lead tin tantalum oxide (Pb4Sn2Ta2O13) (space group Imm2) | ML-DFT-r2SCAN | effective mass of holes 1.81 mₑ
BaMg2Bi2(10-11) [P-3m1] on a MoTe2(0001) [P6_3/mmc] substrate | ML-r2SCAN+rVV10 (remark: this method failed a lab check) | separation work 0.35 J/m2
film of Bi(0001) on CuAl2-structured Ni2B(101) | ML-r2SCAN+rVV10 (remark: this method failed a lab check) | ideal work of separation (W_sep) 1.87 J/m2
Cs8Re2Ir2Cl20O3 (space group Cm) | ML-r2SCAN+rVV10 and HSE06 | static k value 5.54